# Learned estimates of DFT results for possibly hypothetical materials (not calculations)

[ML-r²SCAN] La5Mg2Ga intermetallic (I4/mcm): rms electron group velocity at EF = 2.24 ×10⁵ m/s
[ML-r2SCAN+rVV10] Mn5S4SnTaTe8 (Cm): rms electron group velocity at EF = 2.97 ×10⁵ m/s
[ML-r²SCAN] Al3Mn2Ni3PdPt9 (P-3m1): rms electron group velocity at EF = 4.17 ×10⁵ m/s
[ML-r²SCAN] Mg7Pd2Zn2 intermetallic (C2/m): rms electron group velocity at EF = 9.2 ×10⁵ m/s
[ML-r²SCAN] Sc3Co7Ga2 intermetallic (R-3m): rms electron group velocity at EF = 2.01 ×10⁵ m/s
[ML-r²SCAN] FeAuPt (Ama2): rms electron group velocity at EF = 5.67 ×10⁵ m/s
[ML-r²SCAN] Ag2Au9Zn4 (P-3m1): rms electron group velocity at EF = 11.2 ×10⁵ m/s
[ML-r²SCAN] YHf2Cu2 intermetallic (I4/mmm): rms electron group velocity at EF = 3.74 ×10⁵ m/s
[ML-r²SCAN] Y6Ag2In intermetallic (Immm): rms electron group velocity at EF = 1.77 ×10⁵ m/s
[ML-r²SCAN] LaNiRuGa intermetallic (Pmmm): rms electron group velocity at EF = 4.98 ×10⁵ m/s
[ML-r²SCAN] Sr3Mg9Al2 intermetallic (Immm): rms electron group velocity at EF = 5.28 ×10⁵ m/s
[ML-r²SCAN] Ho2Co2Zn (Immm): rms electron group velocity at EF = 3.22 ×10⁵ m/s
[ML-r²SCAN] Ca2Cu9Pd26Si2 (I4/mmm): rms electron group velocity at EF = 3.33 ×10⁵ m/s
[ML-r2SCAN+rVV10] InHf2GeTe2 (P-3m1): rms electron group velocity at EF = 6.47 ×10⁵ m/s
[ML-r²SCAN] strontium calcium phosphide Sr2Ca3P5 (Fm-3m): rms electron group velocity at EF = 3.39 ×10⁵ m/s
[ML-r²SCAN] hafnium tantalum nitride HfTa2N3 (Immm): rms electron group velocity at EF = 9.0 ×10⁵ m/s